CClP (ML-estimated fusion temperature: 307 K)
Tb26Mn8Bi9 (ML-estimated fusion temperature: 1009 K)
H5I2N (ML-estimated fusion temperature: 445 K)